Q: What does ML-r2SCAN give for Mg₁₁ZnGe₃Pt₃Rh₁₂ [#3]?
A: The predicted band gap is 0.00 eV.

Task: estimate the ML-r2SCAN result for Ba3Mg3(TeO6)(PO4)2 [C2/m].
Answer: electronic permittivity 2.96